Formula, Space group, Functional, Optical refractive index
RbAsF6, "R-3, rhombohedral", ML-DFT (r2SCAN), 1.398
C14H4S12, P-1, ML-hybrid DFT (HSE06), 2.04
BaSr3Pt3S10, "P-6m2, hexagonal", ML-hybrid DFT (HSE06), 2.62
CaIn2O4, "Pnma, orthorhombic", ML-DFT (r2SCAN), 2.04
Mo3O5F, "Pmn21, orthorhombic", ML-hybrid DFT (HSE06), 2.91
Fr3Rb3Rh4Cl18, "P21, monoclinic", "ML-r2SCAN, of the electrons alone, at long wavelengths", 1.85
MnOsO3, "Pnma, orthorhombic", ML-DFT (r2SCAN), 3.45
BaPbSc2O6, "P63mc, hexagonal", "ML-r2SCANh, of the electrons alone, at long wavelengths", 2.02
In4Cu3P2AuSe12, "Pm, monoclinic", ML-r2SCAN and r2SCAN+rVV10, 3.04
Sr2TiF7, "I4122, tetragonal", ML-r2SCAN+U and HSE06, 1.462
GeO, "P212121, orthorhombic", ML-DFT (r2SCAN), 2.57
K2CaCr2O8, "R-3m, rhombohedral", ML-DFT (r2SCAN), 1.76
BaMg3(CO3)4, R32, ML-DFT (r2SCAN), 1.643
Ba2Lu2(B2O5)(BO3)2, "P1, triclinic", "ML-r2SCAN0, of the electrons alone, at long wavelengths", 1.70
BaSbAsO6, "P312, trigonal", ML-DFT (r2SCAN), 1.81
BaSr2Fe2O6, "I4/mmm, tetragonal", ML-hybrid DFT (HSE06), 2.06
MgZn2O3, Pmmn, "ML-HSE06, on the structure from r2SCAN+U+rVV10, of the electrons alone, at long wavelengths", 1.94
Y6Ge9Te22Mo2, "P-3m1, trigonal", "ML-r2SCAN, of the electrons alone, at long wavelengths", 3.99
Ca3WO6, "P-1, triclinic", ML-DFT (r2SCAN), 1.98
Zr3O3N2, "Cc, monoclinic", ML-hybrid DFT (HSE06), 2.28
Ba4Nb2O9, "P-1, triclinic", ML-DFT (r2SCAN), 2.03
Cd2Ga4NiCSe5, "Cc, monoclinic", "ML-r2SCANh, of the electrons alone, at long wavelengths", 3.01
CaTa2N4, P21, "ML-HSE06, of the electrons alone, at long wavelengths", 2.57
Ag2S3, "Fdd2, orthorhombic", "ML-HSEsol, of the electrons alone, at long wavelengths", 2.45